Surrogate-model predictions

At the ML-HSE level, the (P_O + Mg_Hf) complex in m-hafnia shows a binding energy (positive if they attract) (between neutral defects) of 4.32 eV.

According to surrogate HSE, the (Na_In + F_P) complex in zinc-blende indium(III) phosphide has a binding energy (positive if they attract) (Fermi level at the valence band's top) of 1.79 eV.

At the surrogate HSE level, the (Sb_Cu + Ge_Cu) complex in copper(I) oxide in Pn-3m (remark: shallow levels aren't counted) shows a transition level below conduction band (+1/0) of 0.47 eV.

At the ML-estimated HSE level, the (Y_Zn + P_O) complex in IGZO in P2/m (alloy with ordered site occupancy) (remark: shallow levels aren't counted) shows a transition level above valence band (+1/0) of 1.75 eV.

At the ML-predicted HSE level, the (Zn_Si + Al_Si) complex in alpha-quartz silicon dioxide shows a binding energy (positive if they attract) (Al_Si(0) + Zn_Si(+1) → Al_Si–Zn_Si(+1)) of 1.14 eV.

At the ML-predicted r²SCAN level, interstitial Co diffusion in 4H-silicon carbide in P6_3mc (+1 charge state) shows a migration barrier of 2.21 eV.

According to ML-predicted HSE, the (F_O + C_O) complex in α-quartz germania has a binding energy (positive if they attract) (between neutral defects) of 2.63 eV.

At the ML-HSE level, the (La_Ga + Cd_Ga) complex in zinc-blende gallium(III) arsenide (remark: shallow levels aren't counted) shows a transition level below conduction band (0/-1) of 1.22 eV.

According to ML-predicted HSE, the (Si_O + Li_Ti) complex in rutile (titania) (remark: shallow levels aren't counted) has a transition level below conduction band (+3/+1) of 1.12 eV.

At the estimated HSE level, the (Ni_i + Cr_i) complex in silicon-I shows a binding energy (positive if they attract) (Cr_i(0) + Ni_i(0) → Cr_i–Ni_i(0)) of 0.3 eV.

According to estimated HSE, the (N_i + H_i) complex in A-type lanthana has a binding energy (positive if they attract) (H_i(+1) + N_i(+3) → H_i–N_i(+4)) of -0.02 eV.

At the surrogate HSE level, the (H_i + P_O) complex in zincite (zinc(II) oxide) shows a binding energy (positive if they attract) (P_O(-1) + H_i(+1) → P_O–H_i(0)) of 1.08 eV.